| Formula | Symmetry | Case | Functional | Remark | Result |
|---|---|---|---|---|---|
| Ti2InB2 | P-6m2 | (20-21) surface | an ML model of the study of adsorption in HSE06 (starting from r²SCAN+rVV10's structures) | - | H adsorption energy (HSE06) -1.09 eV |
| melt-quenched amorphous Te-Se-Ge-Ga (23 at.% Se, 17 at.% Ge and 9 at.% Ga, balance Te) | - | - | ML-r²SCAN with HSE06's shift | a learned potential made the glass; this method failed a lab check | predicted Tauc bandgap Eg 0.78 eV |
| triclinic Br6 H1 Ta1 | P-1 | - | ML-r²SCAN+rVV10 | - | CBM effective mass 2.11 m_0 |
| Pb(001) deposited on HfC(110) | - | - | ML-r²SCAN+rVV10 | this method failed a lab check | work of separation (WoS) 2.21 J/m² |
| orthorhombic ordered Ge0.125Sn0.875O2 | Cmmm | temperature: 300 | ML-DFT (r2SCAN) | - | isotopically pure average lattice thermal conductivity at room temperature (r2SCAN, BTE) 29.3 W/(m K) |
| ilmenite-type MgMnO3 | - | (0001)-oriented surface, from the bulk band edges | ML-r²SCAN+U | - | VBM depth below vacuum 5.98 eV |
| rhombohedral tin(IV) sulfide | R-3m | (0001)-oriented surface | ML-r²SCAN+rVV10 | - | VBM depth below vacuum 6.99 eV |
| monoclinic Fe1 Zn11 Zr1 | C2/m | neutral Zr vacancy defect, Zr-rich | ML-DFT (r2SCAN) | - | ΔEf 2.95 eV |
| melt-quenched amorphous (Al0.62Ga0.38)2O3 | - | - | ML-DFT (r2SCAN) | a learned potential made the glass | zero-frequency dielectric constant 9.7 |
| junction between Pb0.5Sr0.5SnO3 and Ag0.5Na0.5TaO3 on a (001) Sr0.5Pb0.5SnO3 substrate | - | - | an ML model of a dielectric-dependent hybrid + spin-orbit coupling | this method failed a lab check | CBO (Na0.5Ag0.5TaO3 − Sr0.5Pb0.5SnO3) 0.13 eV |
| Mn2Zr3Se8 | C2/m | Mn and Se on each other's sites, charge: 0 | ML-r²SCAN+rVV10 | - | total energy change on exchanging the positions of two nearby atoms 4.72 eV |
| trigonal As4 Ca3 Cu2 Zn2 | P-3m1 | Ga substitutional on Zn, in the growth that favours it most | ML-r²SCAN with HSE06 band edges | further charges may be stable | defect formation enthalpy with the Fermi energy at midgap 0.61 eV |
| melt-quenched amorphous Al-Si-Lu-O (cation ratio Al:Si:Lu = 83:13:4) | - | - | ML-r²SCAN with HSE06's shift | a learned potential made the glass; this method failed a lab check | predicted Tauc bandgap Eg 5.80 eV |
| tetragonal H2 In9 Sn1 | I4/mmm | - | ML-DFT (r2SCAN) | - | predicted band-gap energy 0.00 eV |
| I41/amd TiO2(112) on I4/mmm Rb2HgO2(110) | - | - | ML-r²SCAN+rVV10 with HSE06 band edges | - | VBO (TiO2 − Rb2HgO2) -1.81 eV |
| hexagonal O13 Sr5 V3 | P63/m | - | ML-DFT (r2SCAN) | - | average linear thermal expansivity at room temperature 11.2 ppm/°C |
| triclinic Cl9 Te1 W1 | P-1 | (110)-oriented surface, from the bulk band edges | ML-hybrid DFT (HSE06) | - | VBM depth below vacuum 7.16 eV |
| orthorhombic In2 Mo1 Si6 | C222 | - | ML-DFT (r2SCAN) | - | bulk modulus K 112 GPa |
| tetragonal Fe1 Ru1 Si2 Y1 | I-4m2 | - | ML-DFT (r2SCAN) | - | plasma energy 2.81 eV |
| tetragonal magnesium gallate | P4122 | N substitutional on O | ML-hybrid DFT (HSE06) | further charges may be stable | transition level ε(0/−) measured from the VBM 2.43 eV |
| orthorhombic Co1 Ge6 In2 Pd4 Y3 | Pmma | - | ML-DFT (r2SCAN) | - | E_form -0.67 eV/atom |
| tetragonal Au2 Ga9 Y3 | P4 | - | ML-DFT (r2SCAN) | - | bulk modulus K 87 GPa |
| melt-quenched amorphous tantalum silicon boron oxide (Ta0.39Si0.35B0.26O2.065) | - | - | ML-r²SCAN+rVV10 | a learned potential made the glass | mass density (ρ) 4.43 g/cm³ |
| (Sr,Dy)Ox-inserted amorphous SiO2/HfO2 (inserted cations: 75% Sr, 25% Dy) | - | - | ML-DFT (r2SCAN) | a learned potential made the glass; this method failed a lab check; the HfO2 is largely crystalline | threshold voltage shift ΔVth -1.004 V |